Machine-learning estimates, not calculations

TiIr3(110) (Pm-3m) covered by IrSi(010) (Pnma) by surrogate r²SCAN+rVV10 => work of separation 4.44 J/m²
Na2O(110) (Fm-3m) covered by LaPt2(111) (Fd-3m) by surrogate r²SCAN+rVV10 (remark: this method failed a lab check: work of separation) => work of separation 1.56 J/m²
Sc3InN(110) (Pm-3m) covered by LaPt2(110) (Fd-3m) by surrogate r²SCAN+rVV10 => work of separation 2.79 J/m²
ZrSe3(001) (P21/m) covered by Pd4S(110) (P-421c) by surrogate r²SCAN+rVV10 (remark: this method failed a lab check: work of separation) => work of separation 1.4 J/m²